Estimates from a network trained on simulations for known or invented materials

RhGa deposited on InAs (001)
functional: ML-r2SCAN
interfacial energy γ: 0.93 J m-2

TiIr3 deposited on N-terminated diamond (110)
functional: ML-r2SCAN
interfacial energy γ: 5.07 J m-2

HfGa2 on GaSb(001)
functional: ML-r2SCAN
interfacial energy γ: 0.98 J m-2

CoSn2 deposited on CdS (000-1)
functional: ML-r2SCAN
interfacial energy γ: 0.39 J m-2

Au deposited on Ga2AsSb (001)
functional: ML-r2SCAN
interfacial energy γ: 0.31 J m-2

Zr2Cu deposited on α-Ga2O3 (0001)
functional: ML-r2SCAN
interfacial energy γ: -4.52 J m-2

VIr3 deposited on Cd2SeTe (110)
functional: ML-r2SCAN
interfacial energy γ: 1.57 J m-2

IrSn deposited on AlN (000-1)
functional: ML-r2SCAN
interfacial energy γ: 2.15 J m-2

Pt3Ga deposited on CdSe (10-10)
functional: ML-r2SCAN
interfacial energy γ: 0.87 J m-2

TiSi2 deposited on AlGaAs2 (001)
functional: ML-r2SCAN
interfacial energy γ: 1.02 J m-2

ScSi on ZnO(000-1)
functional: ML-r2SCAN
interfacial energy γ: -5.20 J m-2

TaNi2 deposited on ZnS (001)
functional: ML-r2SCAN
interfacial energy γ: 1.13 J m-2

ZrPd3 deposited on Si (110)
functional: ML-r2SCAN
interfacial energy γ: 0.69 J m-2

TaPt3 deposited on SiGe (001)
functional: ML-r2SCAN
interfacial energy γ: 0.37 J m-2

ZrOs2 deposited on CdS (10-10)
functional: ML-r2SCAN
interfacial energy γ: 0.17 J m-2

Hf3Rh5 on Ge(111)
functional: ML-r2SCAN
interfacial energy γ: 0.59 J m-2

SrVO3 deposited on 3C-SiC (001)
functional: ML-r2SCAN
interfacial energy γ: -1.21 J m-2

VSn2 deposited on α-Ga2O3 (0001)
functional: ML-r2SCAN
interfacial energy γ: 0.59 J m-2

BaGe6 deposited on BeTe (001)
functional: ML-r2SCAN
interfacial energy γ: -0.67 J m-2

VPt on GaP(110)
functional: ML-r2SCAN
interfacial energy γ: 0.84 J m-2

HfN deposited on InAlAs2 (001)
functional: ML-r2SCAN
interfacial energy γ: 1.05 J m-2

HfN deposited on β-Ga2O3 (100)
functional: ML-r2SCAN
interfacial energy γ: -1.95 J m-2

Hf5Si3 on 6H-SiC(0001)
functional: ML-r2SCAN
interfacial energy γ: 1.80 J m-2

Zr5Pb3 deposited on AlN (0001)
functional: ML-r2SCAN
interfacial energy γ: 1.90 J m-2

Sr deposited on CdZnTe2 (001)
functional: ML-r2SCAN
interfacial energy γ: -3.88 J m-2

TaB2 deposited on GaSb (110)
functional: ML-r2SCAN
interfacial energy γ: 1.30 J m-2

Au2Ga deposited on β-Ga2O3 (-201)
functional: ML-r2SCAN
interfacial energy γ: 0.74 J m-2

ZrNi2Si2 on InGaP2(001)
functional: ML-r2SCAN
interfacial energy γ: 0.59 J m-2

Hf5Si3 deposited on CdSe (000-1)
functional: ML-r2SCAN
interfacial energy γ: -0.20 J m-2

NiAl on Si(111)
functional: ML-r2SCAN
interfacial energy γ: 0.78 J m-2

CoSi2 deposited on 3C-SiC (001)
functional: ML-r2SCAN
interfacial energy γ: 1.96 J m-2